Properties predicted by machine learning for materials that may not exist (not simulated directly):

With ML-r2SCAN with HSE06 band edges, we obtain for Nb3Ga2/6H-SiC(0001) (remark: this method failed a lab check) an n-type barrier height of 0.87 eV.
Calculations on TaSn2/β-Ga2O3(-201) with ML-r2SCAN with HSE06 band edges (remark: this method failed a lab check) yield an n-type barrier height of 0.25 eV.
Calculations on TiNi/Si(100), with B segregation with ML-r2SCAN with HSE06 band edges (remark: this method failed a lab check) yield an n-type barrier height of 0.39 eV.
Calculations on MgPd/AlGaN2(0001) with ML-r2SCAN with HSE06 band edges (remark: this method failed a lab check) yield an n-type barrier height of 1.89 eV.